| Crystal | Symmetry | Theory | Ionisation energy [eV] |
|---|---|---|---|
| orthorhombic YHf2ThN5(0 2 1) | Cmcm | ML-DFT (r2SCAN) | 4.39 |